# Estimates from a network trained on simulations for real and hypothetical materials

ML-DFT-r2SCAN run on tetragonal HfLiNi2 in P4/mmm, #123 finished: σ_abs/V for a small spherical nanoparticle in water at λ = 400–700 nm = 17.0 μm²/μm³